cubic CaGa3LaS7 (Pn-3)
functional: ML-r2SCAN meta-GGA
bandgap (r2SCAN, SOC not included): 2.69 eV

tetragonal Ag4MgY5 (P4/mmm)
functional: ML-r2SCAN meta-GGA
fraction of incident sunlight absorbed by an opaque specimen: 40.0 %